Rough figures, taken from calculations and perturbed at random

Q: What does approximate hybrid DFT (HSE06) give for F on O's site next to Y on Zr's site in monoclinic ZrO2 in P21/c?
A: The pair binding energy for F_O⁺ + Y_Zr⁻ ⇌ (F_O–Y_Zr)⁰ (positive = bound) is 0.08 eV.

Task: estimate the approximate hybrid DFT (HSE06) result for Sc on Si's site next to Si on C's site in 4H-SiC in P63mc (remark: Sc_Si–Si_C(+4) may not be converged).
Answer: (3+/4+) CTL above the VBM -0.1 eV

Q: What does approximate hybrid DFT (HSE06) give for P on C's site next to Si on C's site in C in Fd-3m?
A: The pair binding energy for neutral defects (positive = bound) is -1.85 eV.

Task: estimate the approximate hybrid DFT (HSE06) result for Zr on the Al site complexed with Ge on the Al site in sapphire (Al₂O₃).
Answer: pair binding energy for neutral defects (positive = bound) 2.25 eV

Task: estimate the approximate hybrid DFT (HSE06) result for B on the Si site complexed with Al on the Si site in sinoite (Si₂N₂O).
Answer: pair binding energy for Fermi energy at the valence band edge (positive = bound) 0.37 eV

Q: What does approximate hybrid DFT (HSE06) give for Al on Zr's site next to Sc on Hf's site in HfZrO4 in Pc (an ordered alloy) (remark: the host may rearrange around Al_Zr–Sc_Hf(0); Al_Zr–Sc_Hf can rearrange into a lower defect)?
A: The pair binding energy for neutral defects (positive = bound) is 1.24 eV.

Q: What does approximate hybrid DFT (HSE06) give for the La–vacancy pair moving on the Ga sublattice in wurtzite GaN (3- charge state)?
A: The energy barrier for migration within the (0 0 1) plane is 2.88 eV.

Task: estimate the approximate hybrid DFT (HSE06) result for Zn on the In site complexed with N on the P site in zincblende InP in F4̄3m, No. 216.
Answer: pair binding energy for neutral defects (positive = bound) -0.21 eV

Q: What does approximate hybrid DFT (HSE06) give for O on P's site next to interstitial H in zinc-blende GaP in F-43m?
A: The pair binding energy for Fermi energy at the valence band edge (positive = bound) is 0.59 eV.

Q: What does approximate hybrid DFT (HSE06) give for O on the S site complexed with O on the S site in molybdenite (MoS₂) in P6₃/mmc, No. 194?
A: The pair binding energy for Fermi energy at the valence band edge (positive = bound) is 0.05 eV.

Q: What does approximate DFT (r2SCAN) give for Ru hopping between interstitial positions in ordered zincblende In₀.₅Ga₀.₅As (1+ charge state, unpaired electrons: 1) (remark: The search reached its limit of time before it had tried every likely hop, so a lower path is likelier than usual)?
A: The energy barrier for migration within the (0 0 1) plane is 0.11 eV.

Q: What does approximate hybrid DFT (HSE06) give for Ta on W's site next to a vacancy of W in 2H-WSe2 in P63/mmc?
A: The pair binding energy for Ta_W⁻ + V_W⁰ + h⁺ ⇌ (Ta_W–V_W)⁰ (positive = bound) is 0.43 eV.

Task: estimate the approximate hybrid DFT (HSE06) result for Y on the Hf site complexed with Si on the Hf site in o-HfO₂ in Pca2₁, No. 29.
Answer: pair binding energy for Si_Hf²⁻ + Y_Hf⁻ ⇌ (Si_Hf–Y_Hf)³⁻ (positive = bound) -0.29 eV

Task: estimate the approximate hybrid DFT (HSE06) result for a native Si interstitial complexed with a substitutional Ge impurity in c-Si.
Answer: (0/2+) CTL above the VBM 0.45 eV

Q: What does approximate DFT (r2SCAN) give for K hopping between interstitial positions in zircon-type HfSiO₄ (1+ charge state)?
A: The migration energy barrier along the [0 0 1] direction is 0.42 eV.

Task: estimate the approximate hybrid DFT (HSE06) result for Ga on the Si site complexed with B on the Si site in α-quartz SiO₂ in P3₂21, No. 154 (remark: the host may rearrange around B_Si–Ga_Si(0)).
Answer: pair binding energy for B_Si⁰ + Ga_Si⁰ ⇌ (B_Si–Ga_Si)⁰ (positive = bound) 0.98 eV

Task: estimate the approximate hybrid DFT (HSE06) result for N on the O site complexed with Li on the Zn site in ZnGaInO₄ in P2/m, No. 10 (an ordered alloy).
Answer: pair binding energy for neutral defects (positive = bound) 0.41 eV

Task: estimate the approximate hybrid DFT (HSE06) result for N on O's site in Cu2O in Pn-3m.
Answer: (0/+) CTL above the VBM -0.05 eV

Task: estimate the approximate hybrid DFT (HSE06) result for the O vacancy complexed with Hf on the In site in bixbyite In₂O₃.
Answer: pair binding energy for neutral defects (positive = bound) -0.38 eV

Q: What does approximate hybrid DFT (HSE06) give for N migration by the interstitial mechanism in WS2 in P63/mmc (bulk 2H, charge 0, unpaired electrons: 1)?
A: The energy barrier for migration within the (0 0 1) plane is 2.81 eV.

Task: estimate the approximate hybrid DFT (HSE06) result for Mg on the Al site complexed with Ge on the Al site in w-AlN.
Answer: pair binding energy for neutral defects (positive = bound) 5.01 eV

Q: What does approximate hybrid DFT (HSE06) give for N on the O site complexed with Al on the Y site in cubic Y₂O₃ in Ia3̄, No. 206?
A: The pair binding energy for neutral defects (positive = bound) is 0.69 eV.

Task: estimate the approximate hybrid DFT (HSE06) result for the B vacancy complexed with Si on the B site in zincblende BAs.
Answer: (2-/-) CTL above the VBM 0.98 eV

Q: What does approximate hybrid DFT (HSE06) give for C on B's site next to a vacancy of N in h-BN in P63/mmc (remark: C_B–v_N can rearrange into a lower defect)?
A: The pair binding energy for C_B⁻ + V_N⁻ ⇌ (C_B–V_N)²⁻ (positive = bound) is 4.13 eV.

Task: estimate the approximate hybrid DFT (HSE06) result for the H interstitial complexed with Sn on the Zn site in wurtzite ZnO in P6₃mc, No. 186.
Answer: pair binding energy for neutral defects (positive = bound) 0.5 eV

Q: What does approximate hybrid DFT (HSE06) give for the N vacancy complexed with C on the Si site in β-Si₃N₄ (remark: C_Si–v_N can rearrange into a lower defect)?
A: The pair binding energy for C_Si⁰ + V_N⁰ ⇌ (C_Si–V_N)⁰ (positive = bound) is 2.22 eV.

Q: What does approximate hybrid DFT (HSE06) give for the Ge vacancy complexed with F on the O site in tetragonal GeO₂ (remark: the host may rearrange around F_O–v_Ge(0); F_O–v_Ge can rearrange into a lower defect; the host may rearrange around v_Ge(-1); v_Ge can rearrange into a lower defect)?
A: The pair binding energy for F_O⁺ + V_Ge⁻ ⇌ (F_O–V_Ge)⁰ (positive = bound) is 1.72 eV.

Task: estimate the approximate DFT (r2SCAN) result for S migration by the interstitial mechanism in BeO in P63mc (wurtzite, charge +2).
Answer: migration energy barrier along the [1 1 0] direction 0.77 eV